Approximate values from a learned model

Within ML-DFT (r2SCAN), amorphous Fe69B18La13 (remark: a learned potential made the glass) is found to have a mass density ρm of 6.92 g/cm^3.